At the ML-r2SCAN level, Mo65B18Si9Co8 amorphous alloy (remark: a learned potential made the glass; the modulus is about 15% above a fully relaxed glass's) shows a Young's modulus of 214 GPa.